To the reader: each result here is what a machine-learned model estimates the named functional would give, not a calculation or measurement. Some random noise has been added.

Question: For rock salt-type TiN(001) covered first with a sheet density of 1.0e15 Mn atoms per cm² and then with Ir(001) (remark: this method has passed no lab check, and failed one on pairs that react), what is the relaxed adhesion energy (work per area to split the interface, minimized over which surface keeps the impurity) in surrogate r2SCAN+rVV10? Answer: about 4.5 J/m².
Here the separation energy per unit area (after relaxation, impurity kept on the side that minimizes the energy) for the Ni(111)/TaN-ended TaN(11-21) (ε-TaN structure) stack with 1.9 atoms of H per square nanometre between the layers (remark: not checked against measurements) is given by surrogate r2SCAN as 3.00 J/m².
Surrogate r2SCAN+rVV10 predicts the work of separation (relaxed separated slabs minus the joined interface, per unit area, with the impurity on its preferred side) for Ga(010) in contact with WSi2(101) (molybdenum disilicide structure) across an interface containing a sheet density of 1.2e15 F atoms per cm² (remark: this method has passed no lab check, and failed one on pairs that react) to be about 0.3 J/m2.
We report the surrogate r2SCAN+rVV10 relaxed work of separation for the CoAl(110)/Co-ended FeSi-type CoSi(111) interface with Cl at a coverage of 1/2 ML (remark: this method has passed no lab check, and failed one on pairs that react) as 0.5 J/m².
Surrogate r2SCAN puts the relaxed film-substrate work of separation for the TiAl(101)-on-PtCoO2(01-12) (delafossite structure) interface carrying Si at a coverage of 0.60 ML (remark: not checked against measurements) at 2.0 J/m2.
This section concerns Au(001) in contact with VB(111) (CrB structure) across an interface containing B impurities at 1.1e15 cm⁻² (remark: this method has passed no lab check, and failed one on pairs that react), whose relaxed interfacial work of separation in surrogate r2SCAN+rVV10 is 2.58 J/m².
Using surrogate r2SCAN+rVV10, we find that the relaxed work of adhesion for Tl(0001) on ζ-Fe2N-type W2C(111) with an amount of Mn equivalent to 1.21 ML trapped beneath the film (remark: this method has passed no lab check, and failed one on pairs that react) is 2.4 J/m².
[surrogate r2SCAN+rVV10] The work of separation for an interface holding 1.0e15 atoms/cm² of H between Nb(110) and polar orthorhombic hafnia-type ZrO2(100) (remark: this method failed a lab check: a work of adhesion's change between two substrates) is 1.7 J/m2.
What does surrogate r2SCAN give for the work of separation after relaxation of the Ni(001)/PdCoO2(01-12) (delafossite structure) interface with Si at 0.68 monolayer coverage (remark: not checked against measurements)? 2.7 J/m2.
